Output of a DFT surrogate for known or invented materials (not first-principles results).

ML-DFT-r2SCAN run on aluminum containing dissolved hydrogen at 850 kelvin finished: Gibbs free energy of grain boundary segregation = -0.18 eV
ML-DFT-r2SCAN run on MgCrVS4 (Imma) finished: hole eff. mass = 2.28 m₀